Estimates for ideal, clean interfaces

1. film of HgIn(101̄4) [R3̄m] on WC(101̄1) [P6̄m2]: ML-predicted r2SCAN+rVV10 work of separation 2.31 J/m²
2. P6/mmm YCu5(10-10) on I-42d AgGaS2(110): ML-predicted r2SCAN+rVV10 (remark: this method failed a lab check: work of separation) work of separation 2.4 J/m²
3. film of Fe(110) [Im3̄m] on Cr₂AlC(101̄0) [P6₃/mmc]: ML-predicted r2SCAN+rVV10 work of separation 3.09 J/m²
4. Cu(001) on IrO2(100) (rutile structure): ML-predicted r2SCAN+rVV10 (remark: this method has passed no lab check, and failed one on pairs that react) work of separation 2.64 J/m²
5. Sr(001)/tetragonal zirconia-structured ZrO₂(101): ML-predicted r2SCAN+rVV10 (remark: this method failed a lab check: a work of adhesion's change between two substrates) work of separation 0.84 J/m²
6. film of RbSmO₂(101̄1) [R3̄m] on CdSiAs₂(110) [I4̄2d]: ML-predicted r2SCAN+rVV10 work of separation 0.82 J/m²
7. film of WN(101̄0) [P6̄m2] on AgScSe₂(101̄0) [P3̄m1]: ML-predicted r2SCAN+rVV10 (remark: this method failed a lab check: work of separation) work of separation 0.43 J/m²
8. film of PtGe₂(110) [Pnnm] on Pb₂ZrTiO₆(100) [I4mm] [perovskite (110)]: ML-predicted r2SCAN+rVV10 (remark: this method failed a lab check: work of separation) work of separation 1.25 J/m²